These calculated values have been blurred a little, so none is exact

At the approximate HSE06 level, the point defect C$_{\mathrm{O}}$ in α-quartz silica [No. 154] shows a (+2/0) charge transition level above the VBM of 1.95 eV.
According to approximate HSE06, the Zn$_{\mathrm{Ga}}$–F$_{\mathrm{N}}$ complex in wurtzite gallium nitride [No. 186] has a (+1/-1) charge transition level above the VBM of 3.27 eV.